Estimated by a model fitted to DFT

At the ML-r2SCAN+rVV10 level, CrB-type TaB(111) covered by tetragonal TiSb₂(101) shows a work of separation of 2.87 J/m².

According to ML-r2SCAN+rVV10, hexagonal YCu₅(112̄1) covered by tetragonal TaAs(101) has a work of separation of 2.84 J/m².

According to ML-r2SCAN+rVV10, tetragonal BaTe₂(100) covered by orthorhombic CaBr₂(100) has a work of separation of 0.55 J/m².

According to ML-r2SCAN+rVV10, the rutile-structured MgF₂(101)–Ba(110) interface (remark: this method failed a lab check: a work of adhesion's change between two substrates) has a work of separation of 0.56 J/m².

According to ML-r2SCAN+rVV10, R-3m Bi(0001) on P63/m Sr3GaN3(0001) (remark: this method failed a lab check: work of separation) has a work of separation of 0.59 J/m².

According to ML-r2SCAN+rVV10, the tugarinovite-structured WO₂(111)–Ni(001) interface (remark: this method has passed no lab check, and failed one on pairs that react) has a work of separation of 2.42 J/m².

At the ML-r2SCAN+rVV10 level, hexagonal Ti₂InN(101̄0) covered by tetragonal TiAl(110) shows a work of separation of 1.88 J/m².

According to ML-r2SCAN+rVV10, trigonal La₂O₃(0001) covered by tetragonal Nb₅Se₄(100) (remark: this method failed a lab check: work of separation) has a work of separation of 0.76 J/m².

At the ML-r2SCAN+rVV10 level, Im-3m V(110) on Pnma HfSi(001) shows a work of separation of 3.66 J/m².

At the ML-r2SCAN+rVV10 level, cubic Cu₃Au(111) covered by α-Ti₃AlC₂(0001) shows a work of separation of 4.05 J/m².

According to ML-r2SCAN+rVV10, B2 TiRe(110) covered by hexagonal Co(101̄0) has a work of separation of 4.78 J/m².

According to ML-r2SCAN+rVV10, the Si-terminated A15-structured V₃Si(111)–Pt(001) interface (remark: this method has passed no lab check, and failed one on pairs that react) has a work of separation of 5.34 J/m².

According to ML-r2SCAN+rVV10, tetragonal Hf₅Te₄(100) covered by cubic CoSi₂(110) has a work of separation of 1.56 J/m².

According to ML-r2SCAN+rVV10, hexagonal Ta₄AlC₃(0001) covered by monoclinic Pt₃Si(110) has a work of separation of 5.23 J/m².

At the ML-r2SCAN+rVV10 level, cubic InP(111)B covered by orthorhombic IrGe(101) (remark: this method failed a lab check: work of separation) shows a work of separation of 2.2 J/m².

According to ML-r2SCAN+rVV10, I4/m Ta4N5(001) on F-43m NiMnSb(100) has a work of separation of 2.51 J/m².

According to ML-r2SCAN+rVV10, hexagonal Ti(101̄0) covered by tetragonal MnIr(101) has a work of separation of 4.67 J/m².

At the ML-r2SCAN+rVV10 level, Pbam Y4C5(010) on I4/mcm Ta2Ni(110) shows a work of separation of 4.19 J/m².

At the ML-r2SCAN+rVV10 level, orthorhombic P(010) covered by cubic LaSn₃(100) (remark: this method failed a lab check: work of separation) shows a work of separation of 1 J/m².

At the ML-r2SCAN+rVV10 level, monoclinic TiS₃(001) covered by cubic RbBr(100) shows a work of separation of 0.25 J/m².

According to ML-r2SCAN+rVV10, tetragonal NbP(001) covered by orthorhombic Cu₃Ge(001) has a work of separation of 3.54 J/m².

According to ML-r2SCAN+rVV10, cubic SrN₂O₆(110) covered by cubic LaRu₂(110) (remark: this method failed a lab check: work of separation) has a work of separation of 2.45 J/m².

At the ML-r2SCAN+rVV10 level, tetragonal AgLaOS(001) covered by zinc-blende BeTe(110) shows a work of separation of 0.64 J/m².

At the ML-r2SCAN+rVV10 level, rhombohedral Ti₅Al₂C₃(0001) covered by cubic ZrRh₃(100) shows a work of separation of 5.76 J/m².